Hf(10-10)/monolayer WSe2 junction by ML-r2SCAN+rVV10 -> unrelaxed interfacial cleavage energy 1.67 J/m2
ZrSiSe/monolayer h-BN junction by ML-r2SCAN+rVV10 -> unrelaxed interfacial cleavage energy 0.27 J/m2
V(110)/monolayer PdSe2 junction by ML-r2SCAN+rVV10 -> unrelaxed interfacial cleavage energy 5.47 J/m2
monolayer SnS2 on Zn(10-10) by ML-r2SCAN+rVV10 -> unrelaxed interfacial cleavage energy 0.54 J/m2
monolayer MoSSe (Se side down) on TiTe2 by ML-r2SCAN+rVV10 -> unrelaxed interfacial cleavage energy 0.28 J/m2
Au(110)/monolayer BiOBr junction by ML-r2SCAN+rVV10 -> unrelaxed interfacial cleavage energy 0.45 J/m2
monolayer GeSe on graphite by ML-r2SCAN+rVV10 -> unrelaxed interfacial cleavage energy 0.37 J/m2
Pb(111)/monolayer InSe junction by ML-r2SCAN+rVV10 -> unrelaxed interfacial cleavage energy 0.35 J/m2
Sb(01-12)/monolayer SnSe2 junction by ML-r2SCAN+rVV10 -> unrelaxed interfacial cleavage energy 0.38 J/m2
monolayer MoSe2 on 1T-TaS2 by ML-r2SCAN+rVV10 -> unrelaxed interfacial cleavage energy 0.34 J/m2
Ir(111)/monolayer GaTe junction by ML-r2SCAN+rVV10 -> unrelaxed interfacial cleavage energy 1.23 J/m2
VS2/monolayer MoTe2 junction by ML-r2SCAN+rVV10 -> unrelaxed interfacial cleavage energy 0.35 J/m2
Ti3C2Cl2/monolayer WSSe (S side down) junction by ML-r2SCAN+rVV10 -> unrelaxed interfacial cleavage energy 0.29 J/m2
Ag(100)/monolayer MoSe2 junction by ML-r2SCAN+rVV10 -> unrelaxed interfacial cleavage energy 0.75 J/m2
HfN(100)/monolayer MoSi2N4 junction by ML-r2SCAN+rVV10 -> unrelaxed interfacial cleavage energy 0.83 J/m2
Zn(0001)/monolayer WSSe (Se side down) junction by ML-r2SCAN+rVV10 -> unrelaxed interfacial cleavage energy 0.43 J/m2
MoSi2(110)/monolayer GaS junction by ML-r2SCAN+rVV10 -> unrelaxed interfacial cleavage energy 0.58 J/m2
VTe2/monolayer ZrNCl junction by ML-r2SCAN+rVV10 -> unrelaxed interfacial cleavage energy 0.24 J/m2
monolayer SnSe2 on Pb(100) by ML-r2SCAN+rVV10 -> unrelaxed interfacial cleavage energy 0.65 J/m2
CoSi2(111)/monolayer PtSe2 junction by ML-r2SCAN+rVV10 -> unrelaxed interfacial cleavage energy 0.71 J/m2
Ir(100)/monolayer phosphorene junction by ML-r2SCAN+rVV10 -> unrelaxed interfacial cleavage energy 4.62 J/m2
Rh(100)/monolayer GaS junction by ML-r2SCAN+rVV10 -> unrelaxed interfacial cleavage energy 1.46 J/m2
Re(10-10)/monolayer MoSi2N4 junction by ML-r2SCAN+rVV10 -> unrelaxed interfacial cleavage energy 0.53 J/m2
monolayer WSSe (S side down) on Ag(100) by ML-r2SCAN+rVV10 -> unrelaxed interfacial cleavage energy 0.70 J/m2
TiTe2/monolayer PtSe2 junction by ML-r2SCAN+rVV10 -> unrelaxed interfacial cleavage energy 0.28 J/m2
Y(10-10)/monolayer WSSe (S side down) junction by ML-r2SCAN+rVV10 -> unrelaxed interfacial cleavage energy 2.60 J/m2
Ni(100)/monolayer HfS2 junction by ML-r2SCAN+rVV10 -> unrelaxed interfacial cleavage energy 1.76 J/m2
HfN(100)/monolayer InSe junction by ML-r2SCAN+rVV10 -> unrelaxed interfacial cleavage energy 2.21 J/m2
NbC(100)/monolayer MoSi2N4 junction by ML-r2SCAN+rVV10 -> unrelaxed interfacial cleavage energy 0.46 J/m2
RhTe2/monolayer MoSSe (Se side down) junction by ML-r2SCAN+rVV10 -> unrelaxed interfacial cleavage energy 0.32 J/m2
Td-MoTe2/monolayer Bi2Se3 junction by ML-r2SCAN+rVV10 -> unrelaxed interfacial cleavage energy 0.26 J/m2
TiSe2/monolayer BiOI junction by ML-r2SCAN+rVV10 -> unrelaxed interfacial cleavage energy 0.24 J/m2